Calculated results with some random noise added

A C–C defect pair (C_{O}–C_{O}) in monoclinic ZrO₂ was studied in approximate DFT-HSE06 (remark: a level of C_O–C_O may be missing), where its (+/0) level relative to the valence band maximum equals 3.34 eV.